ML-r²SCAN predicts that amorphous La0.63Al0.37OxNy (N/(N+O) = 0.49) (remark: a learned potential made the glass) has a static dielectric constant of 23.8.

ML-r2SCAN+rVV10 with HSE06 band edges predicts that BaSiF6(10-10) covered by CuMnAs(110) (remark: this method failed a lab check) has an electron barrier of 3.56 eV.

ML-r2SCAN with HSE06's shift predicts that amorphous Ge15Sb22Te63 (remark: a learned potential made the glass; this method failed a lab check) has a predicted Tauc gap of 0.57 eV.

ML-r2SCAN+rVV10 predicts that amorphous Zn0.41Sn0.3In0.23Ge0.06O1.475 (remark: a learned potential made the glass) has a Young's modulus of 108 GPa.

ML-r2SCAN with HSE06's shift gives amorphous Ge28Mg17S32Se23 (remark: a learned potential made the glass; this method failed a lab check) a predicted Tauc gap of 1.95 eV.

ML-HSE06 gives the point defect Vac_{La} in KLa5S8 (I-4, No. 82) (remark: further charges may be stable) a transition level above valence band (0/-1) of 0.74 eV.

ML-r²SCAN gives Hf4SrMg5 (P4/mmm) a formation energy of 0.07 eV/atom.

ML-r2SCAN with HSE06 band edges predicts that the point defect Co_{Ge} in As4GeMg2Sn (I-4, No. 82) (remark: further charges may be stable) has a transition level above valence band (+1/0) of 0.27 eV.

ML-r2SCAN+rVV10 gives BaGeO(TeO3)2 (C2) a predicted band gap of 3.05 eV.

ML-r2SCAN+rVV10 with HSE06 band edges predicts that Fm-3m MgSe(100) on P-43m Cu3VS4(100) has a valence offset (film less substrate) of 0.22 eV.

ML-r2SCAN+rVV10 predicts that Pa-3 CuS2(100) on P21/c Ba3As14(001) (remark: this method failed a lab check) has a work of separation of 0.43 J/m².

ML-r2SCAN with HSE06 band edges predicts that the point defect Co_{Mg} in BaMgO8Si2Sr2 (P-3m1, No. 164) (remark: further charges may be stable) has a transition level above valence band (0/-1) of 4.85 eV.

ML-r²SCAN predicts that Li3BiAs2Pd2Se9 (P-1) has a mean electron effective mass of 0.65 m_e.

ML-r2SCAN+rVV10 gives the (1 1 1) surface of Ba4Mn2O11Ti2 (P4_2/mmc, No. 131) a surface energy of 1.25 J/m2.

ML-HSE06 gives Sr2YIn3O8 (R3m) an electronic permittivity of 3.52.

ML-r2SCAN+rVV10 predicts that the (1 1 1) surface of Bi2Eu3F4Te4 (I4/mmm, No. 139) has a work function of 3.57 eV.

ML-r²SCAN predicts that Al3IrPt2 (P4/mmm, No. 123) has a plasma frequency of 6.34 eV.

ML-r²SCAN gives crystalline AgTi on amorphous HfO2 (remark: a learned potential made the glass; this method failed a lab check) an effective work function of 3.68 eV.

ML-r²SCAN predicts that Al with Sc in solid solution (800 K) has a free energy of segregation to grain boundaries of -0.36 eV.

ML-r2SCAN+rVV10 with HSE06 band edges predicts that LiCl(110) with a Re(0001) overlayer has an electron barrier of 3.65 eV.

ML-HSE06 + SOC gives a Zn0.1875Cd0.8125Se/In0.4375Al0.5625As heterostructure on a (001) InSb substrate (remark: this method failed a lab check) a hole barrier from the first layer into the second of -0.58 eV.

ML-r²SCAN gives amorphous Ge37Sb23Se40 (remark: a learned potential made the glass) a static dielectric constant of 24.8.

ML-r2SCAN+rVV10 gives Ba3P4(110) deposited on Mo3Te4(10-11), fit 4 (remark: this method failed a lab check) a work of separation of 0.88 J/m².

ML-r²SCAN predicts that the (1 0 7) surface of Re4Ta3 (I4/mmm, No. 139) has a surface energy of 3.41 J/m2.

ML-r2SCAN+rVV10 gives amorphous Ge8Sb17Te75 (remark: a learned potential made the glass) a Young's modulus of 20.7 GPa.

ML-r2SCAN+rVV10 with HSE06 band edges gives the 1L MoSe2/NiAl(110) interface (remark: this method failed a lab check) an electron barrier of 0.68 eV.

ML-r²SCAN gives Fe69Ga4P15Zr12 glass (remark: a learned potential made the glass) a density of 7.12 g/cm³.

ML-r2SCAN on a learned potential's paths predicts that Vac_{O} migration in Ca4O9Ta2 (P-3c1, No. 165) (ion charge: -2, path: the easiest) has a migration barrier of 0.98 eV.

ML-r²SCAN gives a Cr3Pt electrode on amorphous HfO2 (remark: a learned potential made the glass) a unrelaxed work of separation of 2.76 J/m².

ML-r2SCAN+rVV10 with HSE06 band edges gives BiOF(001) covered by Ir(111), fit 2 (remark: this method failed a lab check) an electron barrier of 1.34 eV.

ML-r²SCAN gives Ba2PtIn3 (Cm) a phonon-limited resistivity at 300 K of 66 μΩ cm.

ML-r²SCAN predicts that the (100) surface of Sc2O2(SO3) (P21/c) has an ionization energy of 6.99 eV.